Formula; Space group; System; Functional; Remark; Result
hexagonal Cu3SiS4; P63/m, no. 176; -; ML-PBEsol+SOC; -; electrical resistivity at 300 K 67 uOhm cm
orthorhombic cesium tetrabromothallate; P212121, no. 19; -; ML-r2SCAN+rVV10; -; predicted energy band gap 2.08 eV
Sc4BN5; P21; -; ML-r²SCAN; -; ΔEf -1.90 eV atom⁻¹
B19.9Na8.7Si7.8Pb6.9O56.7 glass; -; -; ML-r2SCAN+rVV10; a learned potential made the glass; ρ 3.62 g/cm³
tetragonal Y4In5; I4/mmm, no. 139; -; ML-r²SCAN; -; ħω_p 3.05 eV
rhombohedral SbGeTe3; R-3, no. 148; -; ML-r2SCAN+rVV10, quasi-harmonic to first order; -; αV/3 at 300 K (r2SCAN) 12.2 ppm/°C
triclinic Rh3BSb; P-1, no. 2; -; ML-r²SCAN; -; bulk modulus B 186 GPa
Ca4SnI4; C2/m; -; ML-r2SCAN+rVV10; -; shear elastic modulus 12.6 GPa
Ti31.1Ba10.4B1.7O19.9N36.9 glass; -; -; ML-r2SCAN+rVV10; a learned potential made the glass; Young's modulus (Y) 100 GPa
hexagonal La (0001)/cubic SrPd2 (110) interface; -; -; ML-r2SCAN+rVV10; this method failed a lab check; work of separation per unit area 2.67 J/m²
orthorhombic BaPd2Ag; Pmmn, no. 59; -; ML-r²SCAN; -; predicted energy band gap 0.00 eV
amorphous Si92Na5Sr3 oxide; -; -; ML-r2SCAN+rVV10; a learned potential made the glass; Young's modulus (Y) 66 GPa
Bi24.9Nb8.6Si2.5O64 glass; -; -; ML-r²SCAN; a learned potential made the glass; zero-frequency dielectric constant 27.2
CdSnSbP; Cc; Rh on Cd's site; ML-HSE; further charges may be stable; charge-state transition level (0/-1) referenced to the VBM 0.44 eV
Ba2MgCdCuAs3; Cmc21; (310) surface, from the bulk band edges; ML-HSE; -; ionization potential (IP) 3.54 eV
ScYRuRh; P4mm; -; ML-r²SCAN; -; ħω_p 5.67 eV
triclinic Cs4K8Ac3LaI24; P-1, no. 2; -; ML-HSE; -; predicted energy band gap 4.27 eV
hexagonal Ti4InN3; P63/mmc, no. 194; (10-16) surface; ML-r²SCAN; -; work function Φ 3.48 eV
β-Al0.5In0.25Ga1.25O3/β-AlIn0.5Ga0.5O3 on β-Al1.25Ga0.75O3(−201); -; -; an ML model of a dielectric-dependent hybrid+SOC; this method failed a lab check; conduction band lineup (β-AlIn0.5Ga0.5O3 measured from β-Al0.5In0.25Ga1.25O3) -0.04 eV
Sr2CaTeO6; P21/c; Sr migration by the vacancy mechanism, charge: 2, path: the easiest; ML-r2SCAN on a learned potential's paths; -; diffusion barrier 2.36 eV
Sc; Im-3m; dilute Al solute; ML-r²SCAN; -; impurity solution energy relative to its pure element -0.95 eV
cubic YbAl22In3Mo5; Pm-3m, no. 221; -; ML-r²SCAN; -; shear elastic modulus 76 GPa
monoclinic LaNd3Ga4O12; Pm, no. 6; -; ML-r²SCAN; -; conduction-band effective mass 0.45 m_0
rhombohedral Ba2ZnMoO6; R-3m, no. 166; (10-11) surface, from the bulk band edges; ML-r²SCAN; -; ionization potential (IP) 4.99 eV
R-3c Ga2O3(0001) on F-43m AlSb(110); -; -; ML-r2SCAN+rVV10; this method failed a lab check; work of separation per unit area 1.19 J/m²
tetragonal Hg2BrF3; P-4c2, no. 116; -; ML-r2SCAN+U+rVV10; -; conduction-band effective mass 0.30 m_0
rhombohedral elemental bismuth; R-3m, no. 166; isolated Pt solute atom; ML-r2SCAN+rVV10; -; impurity solution energy relative to its pure element 0.73 eV
cubic BaAcGaGeO6; F-43m, no. 216; -; ML-PBE0; -; electronic contribution to the dielectric constant 4.18
film of hexagonal Ru (0001) on orthorhombic perovskite YScO3 (100); -; -; ML-r2SCAN+rVV10 with HSE06 band edges; this method failed a lab check; n-type Schottky barrier height 2.66 eV
monoclinic Ba3Al2N4; C2/c, no. 15; -; ML-r²SCAN; -; static dielectric constant 26.7
RuB2/AlN (10-10) stack; -; -; ML-r²SCAN; -; interfacial energy γ 2.39 J/m²
TaHfTe glass (atomic ratio Ta:Hf:Te = 27:12:61); -; -; ML-r2SCAN+rVV10; a learned potential made the glass; formation energy relative to the pure elements -0.39 eV atom⁻¹